Surrogate-model predictions

La2O3 (P-3m1), Co(i) [-1], hexagonal | estimated r2SCAN | migration barrier 0.82 eV
wurtzite GaN (P63mc), Sc on Ga's site next to interstitial K | ML-HSE06 | charge-conserving binding energy for Sc_Ga(0) + K_i(+1) → Sc_Ga–K_i(+1) 0.15 eV
ZB InP, interstitial Fe atom paired with the C-on-In substitution at nearest-neighbour distance | surrogate HSE06 | energy released by the reaction C_In(-1) + Fe_i(0) → C_In–Fe_i(-1) 1.08 eV
monoclinic HfO2 (P21/c), substitutional Y on the Hf sublattice paired with a missing Hf atom | ML-predicted HSE06 | pair binding energy at total charge -1 0.32 eV
zinc-blende GaAs, O interstitial adjacent to N at a site normally held by As | estimated HSE06 | binding energy with pair and constituents neutral 0.57 eV
wurtzite AlN, nearest-neighbour pair of Mo on the Al sublattice and a single Mn atom replacing Al | surrogate HSE06 (remark: shallow levels aren't counted) | location of ε(-1/-2) above the valence band edge 5.16 eV
rhombohedral LaAlO3, vacant Al site as a nearest neighbour of the V_La defect | ML-estimated HSE06 (remark: shallow levels aren't counted) | E(-1/-2) − E_VBM 0.99 eV
zinc-blende GaP, complex of one C atom in place of a host P atom and the Ga monovacancy at nearest-neighbour separation | estimated HSE06 | charge-conserving binding energy for C_P(-1) + v_Ga(-2) → C_P–v_Ga(-3) -0.58 eV
β-Ga2O3 (C2/m), Fe on Ga's site next to Sc on Ga's site | ML-predicted HSE06 | neutral complex dissociation energy 0.03 eV
InGaZnO4 (P2/m), Li_In-Nb_Zn pair, an ordered alloy | surrogate HSE06 | binding energy evaluated at the valence band's top 0.19 eV
rhombohedral YOF, diffusing S interstitials in charge state +2 | ML-predicted r2SCAN | migration barrier 1.54 eV
monoclinic ZrO2 (P21/c), Re at a Zr site beside Nb in place of one Zr atom | ML-estimated HSE06 | fixed-charge binding energy for Nb_Zr(-1) + Re_Zr(-2) → Nb_Zr–Re_Zr(-3) -0.17 eV